According to an ML model of a dielectric-dependent hybrid with spin–orbit coupling, the SrSnO3–Ba0.5Ca0.5Zr0.25Hf0.75O3 heterointerface grown on NdScO3(001) (remark: this method failed a lab check) has a band offset CBM(second layer) − CBM(first layer) of 1.69 eV.

According to ML-r2SCAN, amorphous Si47Al29Y24 oxynitride with 22% N (remark: a learned potential made the glass) has a ΔEf of -2.74 eV atom⁻¹.

At the ML-r2SCAN+rVV10 level, an isolated Sn impurity in antimony [R-3m] shows an impurity solution energy relative to its pure element of 0.05 eV.

At the ML-r2SCAN level, the (100) surface of RbRhO2 [Pba2] (from the bulk band edges) shows a valence band maximum below the vacuum level of 2.69 eV.

According to ML-r2SCAN, quasi-harmonic to first order, ZrTiNb4Si2 [Cmcm] has a r2SCAN-calculated average linear thermal expansivity at T = 300 K of 6.7 ppm/°C.

According to ML-r2SCAN with HSE06's shift, amorphous La62Si23Sr15 oxide (remark: a learned potential made the glass; this method failed a lab check) has an estimated optical band gap Eg from the Tauc plot of 5.35 eV.

According to ML-r2SCAN, Rb8LaYNp6S16 [I41/acd] has an ε(0) of 14.0.

According to ML-r2SCAN+rVV10, Ba2Pt2Al [R-3m] has an estimated band-gap energy of 0.00 eV.

At the ML-r2SCAN with HSE06's shift level, a-SbSe (atomic ratio Sb:Se = 37:63) (remark: a learned potential made the glass; this method failed a lab check) shows an estimated optical band gap Eg from the Tauc plot of 1.35 eV.

According to ML-r2SCAN, crystalline TaSi on an amorphous HfO2 substrate, with 2 O/nm² at the interface (remark: a learned potential made the glass; this method failed a lab check) has a Φm,eff of 4.35 eV.

According to ML-r2SCAN, Cr4SiS8 [F-43m] (at 300 K) has a lattice thermal conductivity κl in the absence of isotopic disorder of 14.7 W m⁻¹ K⁻¹.

According to ML-r2SCAN with HSE06's shift, a-InTeSe (atomic ratio In:Te:Se = 6:34:60) (remark: a learned potential made the glass; this method failed a lab check) has an estimated optical band gap Eg from the Tauc plot of 0.81 eV.